| formula | symmetry | method | transverse elastic wave velocity vt [km s⁻¹] |
|---|---|---|---|
| orthorhombic ScZr2Si | Cmcm, No. 63 | ML-r²SCAN | 3.26 |